| Crystal | Symmetry | Functional | High-frequency dielectric constant |
|---|---|---|---|
| LaTiSbS6 | P21/m, monoclinic | ML-r2SCAN | 10.4 |
| SrHf2Zn2Ga2As2O13 | P-1, triclinic | ML-HSE06 | 3.50 |